Estimates for ideal, clean interfaces

ML-r²SCAN+rVV10 gives P6/mmm TiB2(10-12) on Cmcm TiSi2(010) an ideal work of separation of 3.6 J m-2.
ML-r²SCAN+rVV10 gives KNdTe₂(101̄1) [R3̄m] grown on Sc₂Te₃(001) [Fddd] an ideal work of separation of 0.37 J m-2.
ML-r²SCAN+rVV10 predicts that I-42m Cu2ZnGeS4(001) on Fm-3m MgS(100) has an ideal work of separation of 0.8 J m-2.
ML-r²SCAN+rVV10 gives Sc(0001) on BiOCl(001) (matlockite structure) (remark: this method failed a lab check: a work of adhesion's change between two substrates) an ideal work of separation of 1.69 J m-2.
ML-r²SCAN+rVV10 gives Ni(001) on N-terminated MoN(112̄0) (δ-MoN type) (remark: this method has passed no lab check, and failed one on pairs that react) an ideal work of separation of 2.66 J m-2.
ML-r²SCAN+rVV10 predicts that P-3m1 Ta2C(0001) on Pm-3m Ca3SnO(110) (remark: this method failed a lab check: work of separation) has an ideal work of separation of 1.42 J m-2.
ML-r²SCAN+rVV10 predicts that Th(100) [Fm3̄m] grown on Pd₃S(111) [Cmcm] has an ideal work of separation of 4.25 J m-2.
ML-r²SCAN+rVV10 gives ScSb(100) [Fm3̄m] grown on TiSi₂(010) [Cmcm] an ideal work of separation of 1.88 J m-2.